Machine-learning estimates for possibly hypothetical materials:

According to ML-r2SCAN meta-GGA, Bi2CdPtO6 (Pbcn) has a hole eff. mass of 2.1 mₑ. According to ML-r2SCAN+rVV10, C7H6Br2O3S (P-1) has a hole eff. mass of 6 mₑ. According to ML-r2SCAN meta-GGA, KC3O4N3 (P21/m) has a hole eff. mass of 3.0 mₑ. At the ML-r2SCAN meta-GGA level, NbTeAsIrO10 (P-1) shows a hole eff. mass of 3 mₑ. At the ML-r2SCAN meta-GGA level, SrMg2MoN4 (Pmn21) shows a hole eff. mass of 2.4 mₑ. At the ML-r2SCAN meta-GGA level, Ba2ZnIrO6 (Fm-3m) shows a hole eff. mass of 2.5 mₑ. According to ML-r2SCAN+U, Na3MgCo2O6 (C2) has a hole eff. mass of 5 mₑ. At the ML-HSE06 with spin-orbit coupling where it matters, averaged at 300 K, over all directions level, In2SiTe6 (C2/c) shows a direction-averaged hole mass from HSE06 of 1.0 mₑ. According to ML-r2SCAN meta-GGA, Ba3Ca3In6Ag2Se16 (P63) has a hole eff. mass of 2.2 mₑ. At the ML-r2SCAN meta-GGA level, KPBr6 (R-3m) shows a hole eff. mass of 1.3 mₑ. According to ML-r2SCAN+rVV10, Tl4AtI3 (R-3) has a hole eff. mass of 0.5 mₑ. At the ML-r2SCAN+rVV10 level, Fr2ReI4Te2 (C2/m) shows a hole eff. mass of 1.4 mₑ. At the ML-r2SCAN+U+rVV10 level, MnRbI2Cl (P21/m) shows a hole eff. mass of 2.8 mₑ. According to ML-r2SCAN meta-GGA, La3MoO7 (Cmcm) has a hole eff. mass of 6 mₑ. At the ML-r2SCAN meta-GGA level, RbBiPdO3 (C2/m) shows a hole eff. mass of 2.7 mₑ. At the ML-r2SCAN meta-GGA level, LiIn(CO3)2 (R-3) shows a hole eff. mass of 4 mₑ. According to ML-r2SCAN+rVV10, As14H10Hg2Bi2 (P-1) has a hole eff. mass of 0.9 mₑ. At the ML-r2SCAN meta-GGA level, BaPr2Gd2O7 (P42/mnm) shows a hole eff. mass of 4 mₑ. According to ML-r2SCAN meta-GGA, CuGa35N36 (P3m1) has a hole eff. mass of 2.8 mₑ. According to ML-r2SCAN meta-GGA, Cu2Pt3O8 (C2/m) has a hole eff. mass of 4 mₑ. According to ML-r2SCAN meta-GGA, K2RuNb3O11 (P1) has a hole eff. mass of 6 mₑ. At the ML-r2SCAN+U level, BeCrP2O7 (P21) shows a hole eff. mass of 18 mₑ. At the ML-r2SCAN+rVV10 level, RbCeTiS4 (P21/m) shows a hole eff. mass of 37 mₑ. According to ML-r2SCAN+rVV10, Al2Se2IBr (Cm) has a hole eff. mass of 1.1 mₑ.